{"compound": "PoSn2O6", "space_group": "C2/m", "method": "ML-r2SCAN+U+rVV10", "formation energy [eV per atom]": -1.6}
{"compound": "Cr3Ag5IrF18", "space_group": "C2/m", "method": "ML-r2SCAN+U", "formation energy [eV per atom]": -2.1}